Calculated results with some random noise added

## monoclinic HfO2 (space group P21/c), F on O's site next to a vacancy of O
approximate HSE06 results
acceptor ionization energy (0/-): 5.5 eV